Estimates, from a fitted model

ML-estimated indentation hardness [GPa]
Ta4FeSn2Pd2 | 7.1
NaLaEuS3 | 2.01
PtSb0.57Bi1.29P0.06 | 5.1
Pb0.95Fe0.26Nb1.74Ti0.05Ta0.01O6 [R3, #146] | 4.72
BaMgP3O2N5 | 11.0
Cu2Sn(SbS3)2 [P-3] | 1.69
MoC | 23.0
Na6Mg3MnSi4 | 2.49